Estimated by a model fitted to DFT

Crystal; Functional; Remark; Work of separation W_sep [J/m^2]
NdGa2 (0001) on top of BaSnF6 (11-20); ML-predicted r²SCAN+rVV10; this method failed a lab check: work of separation; 2.7
Zr3Te (110) on top of rhombohedral BaTiO3 (11-20); ML-predicted r²SCAN+rVV10; this method failed a lab check: work of separation; 2.5
F-43m InP(110) on P213 ZrOS(110); ML-predicted r²SCAN+rVV10; -; 1.3
Al (111) on a HfO2 (110) (polar orthorhombic hafnia type) substrate; ML-predicted r²SCAN+rVV10; this method failed a lab check: a work of adhesion's change between two substrates; 1.4
Pbam Ru5Si3(010) on P-6m2 MoP(10-11); ML-predicted r²SCAN+rVV10; -; 3.6
hexagonal La (0001) on top of AlInP2 (112) [zincblende (110)]; ML-predicted r²SCAN+rVV10; this method failed a lab check: work of separation; 2.1
TiB2 (10-12) on top of Ba2In2O5 (100); ML-predicted r²SCAN+rVV10; this method failed a lab check: work of separation; 5
NbAu2 (11-20) on top of NaRhO2 (0001); ML-predicted r²SCAN+rVV10; this method failed a lab check: work of separation; 1.1
cubic TaN (100) on top of RbMnF3 (100); ML-predicted r²SCAN+rVV10; this method failed a lab check: work of separation; 1.4
TiC (100) on top of HfW2 (110); ML-predicted r²SCAN+rVV10; -; 3.9
Im-3m Ir3Ge7(110) on Pm-3m NiAl(110); ML-predicted r²SCAN+rVV10; -; 2.8
P63/mmc Mo2GaC(0001) on Cmcm Pd3Te2(110); ML-predicted r²SCAN+rVV10; -; 3.6